Estimates, from a fitted model

Columns: ML-estimated a-axis lattice constant [angstroms]; ML-estimated Debye temperature Θ_D [K]; ML-estimated formation enthalpy [eV/atom]; ML-estimated average atomic volume [Å³]; ML-estimated elastic modulus E [gigapascals]
hexagonal Co<sub>5</sub>Ga (P-62m) = 4.256 412 -0.13 11.59 194
tetragonal BaH<sub>8</sub>SeO<sub>8</sub> (I-4c2) = 9.59 285 -1.30 11.00 28.4
cubic ScSb<sub>0.95</sub>As<sub>0.05</sub> (Fm-3m) = 6.162 298 -1.13 24.8 102
cubic Co<sub>21</sub>B<sub>6</sub>As<sub>2</sub> (Fm-3m) = 10.72 423 -0.20 9.93 219
cubic TiZn<sub>0.78</sub>Ga<sub>2.22</sub> (Pm-3m) = 4.041 416 -0.41 15.55 173
K3Mg20Zn14 (Pm-3m) = 9.10 335 -0.10 21.0 66
rhombohedral Yb<sub>1.7</sub>Sc<sub>0.3</sub>Fe<sub>17</sub>N<sub>3.1</sub> (R-3m) = 8.05 379 -0.21 12.05 191
cubic V<sub>2</sub>Mg<sub>3</sub>Se<sub>3</sub>O<sub>12</sub> (Ia-3d) = 10.56 421 -2.05 12.54 97